Machine-learning estimates for known or invented materials (not simulated directly).

[an ML model of a dielectric-dependent hybrid+SOC] β-Al1.5In0.25Ga0.25O3/β-(AlxGa1−x)2O3 (x = 0.375) interface grown on β-AlGaO3(−201) (remark: this method failed a lab check): ΔE_v (β-Al1.5In0.25Ga0.25O3 relative to β-Al0.75Ga1.25O3) = 0.01 eV
[ML-r²SCAN+rVV10] amorphous Ge–Sb–Te (3 at.% Ge, 60 at.% Sb and 37 at.% Te) (remark: a learned potential made the glass): tensile modulus = 25.5 GPa
[ML-r²SCAN+rVV10] amorphous Ge–Si–Te (42 at.% Ge, 26 at.% Si and 32 at.% Te) (remark: a learned potential made the glass): ρ = 4.77 g/cc
[ML-r²SCAN+rVV10] Ni3Se2(10-11) on top of Lu2Si2O7(110) (remark: this method failed a lab check): interfacial work of separation = 0.58 J/m²